ML-DFT (r2SCAN) gives AgThAsO5 [C2/c] (remark: without LO-TO splitting) a highest phonon wavenumber at q = 0 (without LO–TO splitting) of 850 cm⁻¹.
ML-r2SCAN, from the Fermi surface predicts that Fe₄Co₅ [I4/mmm, #139] has a mean intraband plasma frequency of 6.8 eV.
ML-DD-RSH-CAM predicts that a silicon substitutional on tin in BeSnN₂ [I4̄2d, #122] (remark: further charges may be stable) has a (1+/0) donor level above the valence band of 0.2 eV.
ML-DFT (r2SCAN) gives the zinc oxide (0001̄)/dicobalt silicide interface an interfacial energy γ of 1.2 J/m².
ML-DFT (r2SCAN) predicts that Ta₃Mn₂V₁₀Ge₃₀ [P6̄m2, #187] has a shear modulus G of 101 GPa.
ML-r2SCAN and r2SCAN+rVV10 gives Ba9Al2P12 [P21] a static dielectric constant κ of 16.
ML-r2SCAN+U gives Li₃Ti₂V₃O₁₀ [P1̄, #2] a ΔEf of -2.7 eV atom⁻¹.
ML-r2SCAN+U gives the (131) ScWO₄ surface [Cmmm, #65] (from the bulk band edges) an E_vac − E_VBM of 5.5 eV.